Output of a DFT surrogate for possibly hypothetical materials:

| Compound | Space group | Theory | Estimated energy gap [eV] |
|---|---|---|---|
| Na2NiTiO4 | P2/m | ML-r2SCAN meta-GGA | 1.7 |